Estimated by a model fitted to DFT

| crystal | symmetry | case | functional | remark | result |
|---|---|---|---|---|---|
| CaF2 | Fm-3m | Cr interstitial beside a Zn atom occupying a Ca site | ML-HSE06 | shallow levels aren't counted | transition level below conduction band (0/-1) 1.47 eV |
| zinc-blende CdTe | - | interstitial N next to interstitial Na | surrogate HSE06 | - | binding energy of the pair in charge state +1 0.31 eV |